compound	space group	system	functional	remark	result
Mg3Ti24Nb3Bi2	Cmcm	(010) surface	ML-PBEsol	-	surface energy 1.40 J/m2
Zr	P63/mmc	dilute La solute	ML-r2SCAN	-	enthalpy of solution from the pure element 0.73 eV
Pd3Sn2Y	P6/mmm	-	ML-HSE06	-	predicted band gap E_g 0.00 eV
Pnma Ca3SiO(110) on F-43m ZnS(111)A, fit 2	-	-	ML-r2SCAN+rVV10	this method failed a lab check	work per unit area to separate the interface into two free surfaces 1.51 J/m2
P63/mmc magnesium(0001)/F-43m beryllium selenide (110) contact	-	-	ML-r2SCAN+rVV10 with HSE06 band edges	this method failed a lab check	n-SBH 1.22 eV
AsLaO4	I41/a	neutral V(As), As-rich	ML-r2SCAN	-	formation enthalpy 9.50 eV
Pm-3m TbZn(110) on P-3m1 Ag2F(01-11)	-	-	ML-r2SCAN+rVV10	this method failed a lab check	work per unit area to separate the interface into two free surfaces 2.90 J/m2
Mn3V2O8	Cmce	-	ML-r2SCAN+U and HSE06	-	static dielectric constant ε_0 12.1
P63/mmc tungsten disulfide (0001) on top of P-3m1 thulium oxysulfide (0001)	-	-	ML-r2SCAN+rVV10 with HSE06 band edges	4f levels left out	valence-band offset (WS2 minus Tm2O2S) 0.51 eV
YNi3/AlGaSb2(110) stack	-	-	ML-r2SCAN	-	specific interfacial energy -0.01 J/m2
Tl2HgSnSe4	I-42m	-	ML-r2SCAN	-	ε_∞ 9.3
C2Cu2Mn	P-3m1	-	ML-HSE06	-	predicted band gap E_g 0.00 eV
amorphous SiAlON (26.6 at.% Si, 9.8 at.% Al, 54.6 at.% O and 8.9 at.% N)	-	-	ML-r2SCAN+rVV10	a learned potential made the glass	energy of formation -2.69 eV atom⁻¹
Cr3Pd2N2	P63/mmc	(0001) surface	ML-r2SCAN	-	r²SCAN adsorption energy of H -0.34 eV
amorphous silicon aluminum boron oxide (Al/(Si+Al+B) = 0.41, B/(Si+Al+B) = 0.17)	-	-	ML-r2SCAN+rVV10	a learned potential made the glass	ρ 2.42 g/cc
Ni2PtSi2	P4/mbm	-	ML-r2SCAN	-	modulus of elasticity in shear 73 GPa
H22C26SN8O17	P-1	-	ML-HSE06	-	predicted band gap E_g 2.85 eV
KCdInSe3	Cc	-	ML-r2SCAN	-	electronic part of the relative permittivity at the r²SCAN level 5.30
SrIrBe	P4/nmm	-	ML-r2SCAN+rVV10	-	bulk elastic modulus 40.8 GPa
fcc Pt	-	dilute Mg solute	ML-r2SCAN	-	enthalpy of solution from the pure element -2.61 eV
divanadium carbide/aluminum antimonide (110) stack	-	-	ML-r2SCAN with HSE06 band edges	this method failed a lab check	n-SBH 0.82 eV
CeMgN2	R-3m	neutral V(N), N-rich	ML-r2SCAN	-	formation enthalpy 2.42 eV
CaHSbZn	P21/c	T = 300 K	ML-r2SCAN	-	isotopically pure lattice thermal conductivity 2.18 W/m-K
C15H15MnN5O4	P-1	V(O)	ML-DD-RSH-CAM	further charges may be stable	trap level E_t − E_v (0/+) 1.65 eV